Surrogate-model predictions

θ-Al2O3, As hopping between interstitial positions, net charge +5 by ML-predicted HSE => migration barrier 2.2 eV
zinc-blende GeSi, Al-Ga pair (Al_{Si}–Ga_{Si}), ordered alloy by surrogate HSE => Eb (energy released on pairing) for Al_{Si}[−1] + Ga_{Si}[−1] → (Al_{Si}–Ga_{Si})[−2] -0.31 eV
h-BN (P63/mmc), La on B's site next to Ta on B's site by ML-HSE (remark: shallow levels aren't counted) => ε(0/−1) − Ev 4.79 eV
rhombohedral AlLaO3, Be-La pair (Be_{La}–La_{Al}) by ML-HSE => Eb (energy released on pairing) for Be_{La}[−3] + La_{Al}[0] → (Be_{La}–La_{Al})[−3] 0.99 eV
zinc-blende AsB, vanadium hopping between interstitial positions, net charge 0 by surrogate r²SCAN => migration barrier 2.52 eV
m-HfO2, Br-La pair (Br_{O}–La_{Hf}) by ML-predicted HSE (remark: shallow levels aren't counted) => ε(0/−2) − Ev 5.35 eV
GaN (gallium nitride), Re-Cr pair (Re_{Ga}–Cr_{i}) by ML-predicted HSE => Eb (energy released on pairing) for Fermi level at the valence band maximum -2.92 eV
zinc-blende SZn, Y-Cr pair (Y_{Zn}–Cr_{i}) by ML-predicted HSE (remark: shallow levels aren't counted) => ε(+1/0) − Ev 2.74 eV
CdTe (cadmium telluride), V_{Te}-mediated N_{Te} diffusion, singly positive by ML-estimated r²SCAN => migration barrier 1.53 eV
2H-MoS2 (P6_3/mmc), Y-Cl pair (Y_{Mo}–Cl_{i}) by estimated HSE => Eb (energy released on pairing) for Y_{Mo}[−2] + Cl_{i}[+1] → (Y_{Mo}–Cl_{i})[−1] 1.43 eV
rutile GeO2, V_{Ge}-mediated Sr_{Ge} diffusion, net charge -6 by ML-estimated r²SCAN => migration barrier 2.66 eV
4H-CSi, B-N pair (B_{C}–N_{i}) by surrogate HSE (remark: shallow levels aren't counted) => ε(0/−1) − Ev 2.34 eV
monoclinic O2Zr (P2_1/c), Ca-Fe pair (Ca_{Zr}–Fe_{Zr}) by estimated HSE => Eb (energy released on pairing) for Ca_{Zr}[0] + Fe_{Zr}[0] → (Ca_{Zr}–Fe_{Zr})[0] 0.73 eV
beta-Si3N4 (P63/m), Li on Si's site next to Ta on Si's site by ML-HSE (remark: shallow levels aren't counted) => Ec − ε(0/−1) 4.22 eV
In2O3 (Ia-3), P migration by the vacancy mechanism, bixbyite, on O's site, paired with a vacancy of O, charge -1 by ML-predicted r²SCAN => migration barrier 2.79 eV
tetragonal OSn, Ti hopping between interstitial positions, doubly positive by ML-r²SCAN => migration barrier 1.1 eV